Estimated by a model fitted to DFT

| compound | theory | remark | work of separation W_sep [J/m²] |
|---|---|---|---|
| RbLaSe2 (0001) on InAs (111)A | ML-estimated r2SCAN+rVV10 | - | 0.23 |
| CsCl (100) on CuGaO2 (01-12) | ML-estimated r2SCAN+rVV10 | - | 0.61 |
| HfW2 (110) on CoSi2 (110) | ML-estimated r2SCAN+rVV10 | - | 5.27 |
| FeAl3Si2 (100) on MgF2 (100) | ML-estimated r2SCAN+rVV10 | this method failed a lab check: work of separation | 0.64 |
| Cu (100) on Fe2B (101) | ML-estimated r2SCAN+rVV10 | - | 3.37 |
| Fm-3m Li2O(111) on P-3m1 SrMg2Sb2(0001) | ML-estimated r2SCAN+rVV10 | - | 0.66 |
| Ni3Se2 (01-12) on Tc (0001) | ML-estimated r2SCAN+rVV10 | - | 2.85 |
| AcH2 (110) on monoclinic Ga2O3 (100) | ML-estimated r2SCAN+rVV10 | this method failed a lab check: work of separation | 1.16 |